Estimates, from a fitted model

For each compound: ML-estimated bandgap [eV]; ML-estimated Young's modulus [GPa]
YbMg0.94Mn1.06Bi2 intermetallic (P-3m1): 0.07, 54
Cs4CdBi2Cl12 (cesium cadmium bismuth chloride): 3.2, 23.3
Rb2AgPSe4: 2.0, 20.7
Zn2Te2PdF10: 2.9, 54
NdPSe4: 2.0, 41.6
ZnB2Sb2O7: 3.8, 91
CaO6 (calcium oxide): 2.1, 34.0
CdTe0.98S0.02 (F-43m): 1.5, 37.9